Estimated by a model fitted to DFT

We ran ML-predicted r2SCAN+rVV10 on monoclinic NbAs$_{2}$(20$\bar{1}$)/tetragonal ZrSiS(001) and found that its W$_{sep}$ is 0.9 J m⁻².

When P63/mmc Hf(0001) on C2/m AlWO4(20-1) is calculated with ML-predicted r2SCAN+rVV10 (remark: this method failed a lab check: work of separation), the W$_{sep}$ is 3.22 J m⁻².